CsIn₂Te₃ (R-3m, rhombohedral), As atom occupying a Te lattice site by ML-r2SCAN+rVV10 with HSE06 band edges (remark: further charges may be stable) => (1-/0) charge transition level above the VBM 0.55 eV
Ba₄CuRe₂O₁₂ (Pm, monoclinic), Al atom occupying an O lattice site by ML-r2SCAN with HSE06 band edges (remark: further charges may be stable) => (1-/0) charge transition level above the VBM 2.52 eV
Sr₄GeTe₂ (Cc, monoclinic), Te-on-Ge antisite by ML-r2SCAN+rVV10 with HSE06 band edges (remark: further charges may be stable) => (1-/0) charge transition level above the VBM 1.44 eV
K3CaZn2F9 (P-3m1), V on Ca's site by ML-r2SCAN with HSE06 band edges (remark: further charges may be stable) => (1-/0) charge transition level above the VBM 6.71 eV
Zn₈Te₇S (Cmcm, orthorhombic), Li atom occupying a Zn lattice site by ML-r2SCAN with HSE06 band edges (remark: further charges may be stable) => (1-/0) charge transition level above the VBM 0.04 eV
AgInW₂O₈ (P2/c, monoclinic), Mg atom occupying an In lattice site by ML-DD-RSH-CAM (remark: further charges may be stable) => (1-/0) charge transition level above the VBM 1.09 eV
LaAgO₂ (P6₃/mmc, hexagonal), O-site vacancy by ML-DFT-HSE06 (remark: further charges may be stable) => (1-/0) charge transition level above the VBM 3.48 eV
high-temperature monoclinic BiPO₄, vanadium atom occupying a Bi lattice site by ML-DFT-HSE06 (remark: further charges may be stable) => (1-/0) charge transition level above the VBM 3.32 eV
CuCdAlTe₃ (Cm, monoclinic), Cu-site vacancy by ML-r2SCAN+rVV10 with HSE06 band edges (remark: further charges may be stable) => (1-/0) charge transition level above the VBM 0.06 eV
GaRuO₄ (I-4m2, tetragonal), H atom occupying an O lattice site by ML-DFT-HSE06 (remark: further charges may be stable) => (1-/0) charge transition level above the VBM 1.63 eV
bytízite (Cu₃SbSe₃), N atom occupying a Se lattice site by ML-DFT-HSE06 (remark: further charges may be stable) => (1-/0) charge transition level above the VBM 0.00 eV
LiBeAs (P21/c), As vacancy by ML-DD-RSH-CAM (remark: further charges may be stable) => (1-/0) charge transition level above the VBM 1.86 eV